Estimated by a model fitted to DFT

Calculations on the complex formed by a native O interstitial and an interstitial Na atom (Oᵢ–Naᵢ) in monoclinic hafnium oxide with ML-estimated HSE (remark: shallow levels aren't counted) yield a (+1/-1) thermodynamic transition level above the valence band edge of 2.14 eV.